In place of calculations or measurements, all entries below give a machine-learned model's estimate of what the named method would yield. Some random noise has been added.

Using ML-estimated r2SCAN, we find that the energy of segregation (dopant at the optimal interface site minus dopant in the semiconductor) for one C atom in an interstitial position at the interface between ZrNi2Si2 (relaxed from COD 1530965) and Si(001) (remark: an idealized interface) is about -1.52 eV.
In this work, the bulk-to-interface segregation energy for an interstitial Na atom at the Ge(110) face beneath a layer of EuSi2 (remark: an idealized interface) at the ML-estimated r2SCAN level is -1.63 eV.
For In substituting for Si at the amorphous SiO1.22N0.52/SiGe(001) interface (remark: an idealized interface; a learned potential made the glass), we find the ML-estimated r2SCAN segregation energy (dopant energy at the best interface site minus that inside the semiconductor) to be -0.8 eV.
In the ML-estimated r2SCAN description of substitutional Bi at the Sn/Ge(001) interface (remark: an idealized interface), the segregation energy (negative when the best interface site is more stable than a site inside the semiconductor) is -1.1 eV.
For the bulk-to-interface segregation energy of As at a site normally held by Si at the interface of Si(111) with an overlayer of W5Si3 (remark: an idealized interface), ML-estimated r2SCAN yields about -0.43 eV.
